# A fitted model's guesses

Within ML-DFT (r2SCAN), the interface between Ti$_{3}$Rh and a-ZrO$_{2}$ (remark: a learned potential made the glass; this method failed a lab check) is found to have an effective work function of 3.76 eV. Within ML-hybrid DFT (HSE06), PbBiO2Br in I4mm is found to have an electronic permittivity of 5.74. the junction between LaGaO$_{3}$ and LaScO$_{3}$ on a (001) SrZrO$_{3}$ substrate was studied in an ML model of a dielectric-dependent hybrid + SOC (remark: this method failed a lab check), where its electron barrier from the first layer into the second equals 0.89 eV. Within ML-r²SCAN+U, ZnNiGe$_{2}$O$_{6}$ in C2/c (remark: without LO-TO splitting) is found to have a top optical phonon of 846 cm-1. Hf$_{11}$VO$_{24}$ in P1 was studied in ML-r²SCAN+U and HSE06, where its electronic permittivity equals 4.40. Within ML-hybrid DFT (HSE06), the (011) surface plane of Zn$_{2}$Sn$_{2}$SbP$_{3}$ in C2 (from the bulk band edges) is found to have an ionization energy of 4.94 eV. The (111) surface of Sc2BiTe in C2/m was studied in ML-DFT (r2SCAN), where its surface energy equals 0.59 J/m2. the junction between β-Al$_{x}$In$_{1-x}$GaO$_{3}$ (x = 0.75) and β-(Al$_{x}$In$_{1-x}$)$_{2}$O$_{3}$ (x = 0.75) on a ($\bar{2}$01) β-Ga$_{2}$O$_{3}$ substrate was studied in an ML model of a dielectric-dependent hybrid + SOC (remark: this method failed a lab check), where its electron barrier from the first layer into the second equals 0.49 eV. RbNa$_{7}$Ni$_{2}$O$_{6}$ in C2/m (temperature: 300 K) was studied in ML-r²SCAN+U, where its isotopically pure lattice thermal conductivity equals 1.58 W/(m K). Within ML-DFT (r2SCAN), the interface between crystalline Mo$_{3}$ZrN$_{4}$ and a-Al$_{2}$O$_{3}$ (remark: a learned potential made the glass; this method failed a lab check) is found to have an effective work function of 3.43 eV. glassy 39Y$_{2}$O$_{3}$·48.2TeO$_{2}$·9.9MgO·2.8Sc$_{2}$O$_{3}$ was studied in an ML model of a learned potential, where its density equals 4.92 g/cm³. glassy 78ZrO$_{2}$·17.7Ta$_{2}$O$_{5}$·4.3Al$_{2}$O$_{3}$ was studied in ML-r²SCAN+rVV10 (remark: a learned potential made the glass), where its formation energy equals -3.44 eV/atom. Within ML-r²SCAN with HSE06 band edges, a sulfur vacancy in LiCuMgSiS$_{4}$ in P2$_{1}$ (remark: further charges may be stable) is found to have a transition level above valence band (+1/0) of 0.87 eV. LiTl2VI6 in C2/m was studied in ML-hybrid DFT (HSE06), where its estimated band gap equals 1.56 eV. CoMoSeO$_{6}$ in P2$_{1}$2$_{1}$2 was studied in ML-r²SCAN+U+rVV10, where its shear modulus equals 32.2 GPa. The (101) surface plane of CaLaBSn in Pnma was studied in ML-RPBE, where its adsorption energy of N by RPBE equals -1.32 eV. Ba$_{2}$Mg$_{3}$Bi$_{6}$B$_{4}$Te$_{20}$ in Pna2$_{1}$ was studied in ML-DFT (r2SCAN), where its estimated band gap equals 1.15 eV. Na$_{2}$SbGaS$_{4}$ in P1 was studied in ML-DFT (r2SCAN), where its electronic permittivity by r2SCAN equals 5.19. Within ML-r²SCAN+rVV10, KEuAsSe$_{3}$ in P2$_{1}$/c (temperature: 300 K) is found to have an isotopically pure lattice thermal conductivity of 0.56 W/(m K). a Pd$_{2}$Ga/AlAs(001) Schottky junction was studied in ML-r²SCAN with HSE06 band edges (remark: this method failed a lab check), where its electron barrier equals 0.98 eV. Within ML-DFT-PBEsol, the (10-10) surface of Ru3ZnSi2 in P-3m1 is found to have a work function of 4.72 eV. Within ML-DFT (r2SCAN), Ta$_{3}$Pd$_{7}$Te$_{2}$ in Immm is found to have an energy of formation of -0.40 eV/atom. Within ML-r²SCAN+rVV10, a Xe(111) [Fm$\bar{3}$m]/InPO$_{4}$(011) [Cmcm] junction (remark: this method failed a lab check) is found to have a work of separation of 0.20 J/m². Within ML-r²SCAN+rVV10, bilayer ThTe3 (remark: this method failed a lab check) is found to have a work of separation of 0.294 J/m².